Rough figures, taken from calculations and perturbed at random

- m-HfO2, F(O)-S(O) pair: approximate HSE06 hybrid DFT (remark: F_O–S_O(+5) may not be converged; a level of F_O–S_O may be missing) (5+/3+) defect level above the top of the valence band 1.03 eV
- wurtzite GaN (space group P6_3mc, #186), Sc(Ga)-F(i) pair: approximate HSE06 hybrid DFT (remark: Sc_Ga–F_i(+1) can rearrange into a lower defect; Sc_Ga–F_i can rearrange into a lower defect; the host may rearrange around Sc_Ga–F_i(+1)) (+/-) defect level above the top of the valence band 0.8 eV